These calculated values have been blurred a little, so none is exact

Crystal & Symmetry & System & Theory & Remark & Result \\
\hline
α-alumina & R$\bar{3}$c, #167 & complex formed by a Zr substitutional on Al and a La substitutional on Al & approximate DFT-HSE06 & - & transition level above valence band (+2/+1) 0.3 eV \\
disilicon dinitride oxide (Si$_2$N$_2$O) & Cmc2$_1$, #36 & complex formed by a C substitutional on N and a C substitutional on N & approximate DFT-HSE06 & - & transition level above valence band (0/-1) 2.33 eV \\
β-silicon nitride & - & complex formed by a Ti substitutional on Si and a Si antisite on the N site & approximate DFT-HSE06 & - & transition level above valence band (+3/+2) 1.9 eV \\
h-boron nitride & P6$_3$/mmc, #194 & complex formed by a N antisite on the B site and a N antisite on the B site & approximate DFT-HSE06 & - & transition level above valence band (+1/0) 1.49 eV \\
monoclinic gallium oxide & - & complex formed by a Zn substitutional on Ga and a Sn substitutional on Ga & approximate DFT-HSE06 & - & transition level above valence band (+2/+1) 0.41 eV \\
monoclinic zirconia & - & complex formed by an O vacancy and a Nb substitutional on Zr & approximate DFT-HSE06 & - & transition level above valence band (+1/0) 4.18 eV \\
wurtzite ZnO & P63mc & Li on Zn's site next to S on O's site & approximate DFT-HSE06 & Li_Zn–S_O(+3) has rearranged away from the named sites; Li_Zn–S_O(+3) may not be converged & transition level above valence band (+3/+1) 0.01 eV \\
hexagonal gallium nitride & - & complex formed by an O substitutional on N and a Mn substitutional on Ga & approximate DFT-HSE06 & - & transition level above valence band (+2/+1) 0.53 eV \\
bixbyite indium oxide & - & complex formed by an In vacancy and a Sn substitutional on In & approximate DFT-HSE06 & the host may rearrange around Sn_In–v_In(+2); the host may rearrange around Sn_In–v_In(+1) & transition level above valence band (+2/+1) 0.66 eV \\
tetragonal rutile tin dioxide & - & complex formed by a Sn vacancy and a Ta substitutional on Sn & approximate DFT-HSE06 & Ta_Sn–v_Sn(+1) can rearrange into a lower defect; the host may rearrange around Ta_Sn–v_Sn(+1); the host may rearrange around Ta_Sn–v_Sn(0); Ta_Sn–v_Sn can rearrange into a lower defect & transition level above valence band (+1/0) 1.26 eV \\
wurtzite aluminum nitride & P6$_3$mc, #186 & complex formed by the H interstitial and a Zr substitutional on Al & approximate DFT-HSE06 & at or just beyond a band edge in HSE06 & transition level above valence band (-1/-2) 5.64 eV \\
silicon-I & - & Mn interstitial & approximate DFT-HSE06 & - & transition level above valence band (+2/+1) 0.66 eV \\
monoclinic HfO2 & P21/c & N on O's site next to a vacancy of O & approximate DFT-HSE06 & the host may rearrange around N_O–v_O(+7); N_O–v_O(+7) may not be converged; N_O–v_O(+6) may not be converged & transition level above valence band (+7/+6) 0.99 eV \\
2H-tungsten diselenide & P6$_3$/mmc, #194 & N substitutional on Se & approximate DFT-HSE06 & at or just beyond a band edge in HSE06 & transition level above valence band (+1/0) 0 eV \\
4H-silicon carbide & - & complex formed by the F interstitial and a Ge substitutional on Si & approximate DFT-HSE06 & - & transition level above valence band (+1/-1) 0.92 eV \\
InGaZnO4 & P2/m & Li on Zn's site next to a vacancy of Zn, an ordered alloy & approximate DFT-HSE06 & - & transition level above valence band (-2/-3) 2.19 eV \\
rhombohedral lanthanum aluminate & - & La vacancy & approximate DFT-HSE06 & - & transition level above valence band (-1/-2) 1.07 eV \\
alpha-quartz GeO2 & P3121 & vacancy of O next to a vacancy of O & approximate DFT-HSE06 & - & transition level above valence band (0/-1) 5.36 eV \\
HZO (HfZrO$_4$) & Pc, #7 & complex formed by an O vacancy and an Al substitutional on Zr, compositionally ordered alloy & approximate DFT-HSE06 & - & transition level above valence band (0/-1) 4.82 eV \\
CuAu-I ordered InGaAs$_2$ & P$\bar{4}$m2, #115 & complex formed by a Ga vacancy and a Zn substitutional on Ga, compositionally ordered alloy & approximate DFT-HSE06 & Zn_Ga–v_Ga(-1) can rearrange into a lower defect; Zn_Ga–v_Ga(-2) is lower with its parts further apart; the host may rearrange around Zn_Ga–v_Ga(-2); Zn_Ga–v_Ga can rearrange into a lower defect & transition level above valence band (-1/-2) -0.11 eV \\
ZrSiO4 & I41/amd & La on Zr's site & approximate DFT-HSE06 & - & transition level above valence band (+1/0) -0.04 eV \\